Surrogate-model predictions

At the surrogate HSE06 level, a nearest-neighbor Na_Hf–Sc_Hf pair in monoclinic HfO2 shows an association energy for EF = Ev + Eg/2 (isolated defects minus complex) of -0.55 eV. At the ML-HSE06 level, a nearest-neighbor Ga_Ca–W_Ca pair in fluorite CaF2 (remark: shallow levels aren't counted) shows a (+1/0) donor level above the valence band of 6.76 eV. At the ML-HSE06 level, Be on Sc's site next to interstitial N in cubic Sc2O3 in Ia-3 shows an association energy for Be_Sc[0] + N_i[+2] → (Be_Sc-N_i)[+2] (isolated defects minus complex) of 2.57 eV. At the ML-estimated HSE06 level, Mo_i diffusion in zinc-blende InP in F-43m (+3 charge state) shows a migration barrier of 1.73 eV. At the ML-predicted HSE06 level, Ga on W's site next to a vacancy of W in 2H-WS2 in P63/mmc shows an association energy for Ga_W[-2] + V_W[-1] → (Ga_W-V_W)[-3] (isolated defects minus complex) of 0.23 eV. At the surrogate HSE06 level, a nearest-neighbor S_Se–Si_W pair in 2H-WSe2 shows an association energy for S_Se[0] + Si_W[-1] → (S_Se-Si_W)[-1] (isolated defects minus complex) of 0.04 eV. According to ML-estimated HSE06, a nearest-neighbor Si_Cu–Si_O pair in cuprite (Cu2O) has an association energy for p-type limit, EF = Ev (isolated defects minus complex) of 0.69 eV. At the estimated HSE06 level, a nearest-neighbor Si_Be–V_Be pair in wurtzite BeO (remark: shallow levels aren't counted) shows a (+1/0) donor level below the conduction band of 8.31 eV. At the surrogate HSE06 level, As on N's site next to Y on B's site in h-BN in P63/mmc shows an association energy for As_N[0] + Y_B[-1] → (As_N-Y_B)[-1] (isolated defects minus complex) of 0.98 eV. According to ML-HSE06, C on O's site next to a vacancy of In in bixbyite In2O3 in Ia-3 (remark: shallow levels aren't counted) has a (+3/+2) triple donor level below the conduction band of 0.39 eV. At the estimated HSE06 level, a nearest-neighbor W_Zr–V_Hf pair in ZrHfO4 in Pc (an ordered alloy) (remark: shallow levels aren't counted) shows a (-7/-8) transition level above the valence band of 5.57 eV. At the ML-HSE06 level, a nearest-neighbor La_Ge–Mn_Ge pair in argutite (GeO2) (remark: shallow levels aren't counted) shows a (+1/0) donor level above the valence band of 0.83 eV. According to ML-predicted HSE06, a nearest-neighbor Sr_Si–O_i pair in quartz (SiO2) in P3221 has an association energy for Sr_Si[-2] + O_i[-2] → (Sr_Si-O_i)[-4] (isolated defects minus complex) of -1.62 eV. According to surrogate HSE06, a nearest-neighbor N_Si–Sb_Si pair in zinc-blende SiGe in F-43m (an ordered alloy) has an association energy for neutral pair from neutral constituents (isolated defects minus complex) of 0.99 eV. At the ML-predicted HSE06 level, a nearest-neighbor Cl_C–Ge_C pair in cubic diamond (C) (remark: shallow levels aren't counted) shows a (+2/+1) double donor level below the conduction band of 3.26 eV. According to surrogate HSE06, migration of the Be_Zn–V_Zn pair in zinc-blende ZnSe in F-43m (-2 charge state) has a migration barrier of 1.47 eV. According to surrogate HSE06, In on Ge's site next to Si on Ge's site in diamond-cubic Ge in Fd-3m has an association energy for neutral pair from neutral constituents (isolated defects minus complex) of 0 eV. At the ML-predicted HSE06 level, a nearest-neighbor K_Al–V_N pair in wurtzite AlN in P63mc (remark: shallow levels aren't counted) shows a (+3/+2) triple donor level above the valence band of 0.3 eV. At the surrogate HSE06 level, a nearest-neighbor Cl_O–N_i pair in wurtzite ZnO in P63mc shows an association energy for neutral pair from neutral constituents (isolated defects minus complex) of 1.32 eV. At the ML-HSE06 level, a nearest-neighbor C_Si–Ca_Si pair in β-Si3N4 (remark: shallow levels aren't counted) shows a (-2/-4) transition level below the conduction band of 0.68 eV. According to estimated HSE06, a nearest-neighbor Ta_Sr–Cu_i pair in tetragonal TiSrO3 in I4/mcm (remark: shallow levels aren't counted) has a (+5/+4) transition level above the valence band of 1.35 eV. According to ML-estimated HSE06, F on O's site next to Mn on Ti's site in anatase TiO2 in I41/amd (remark: shallow levels aren't counted) has a (+3/+2) triple donor level above the valence band of 0.72 eV. At the surrogate HSE06 level, Ag replacing Ga neighboring a vanadium interstitial in wurtzite GaN (remark: shallow levels aren't counted) shows a (+1/0) donor level above the valence band of 2.06 eV. At the surrogate HSE06 level, Y on Si's site next to interstitial Fe in diamond cubic Si in Fd-3m shows an association energy for Y_Si[+1] + Fe_i[+1] → (Y_Si-Fe_i)[+2] (isolated defects minus complex) of 0.6 eV.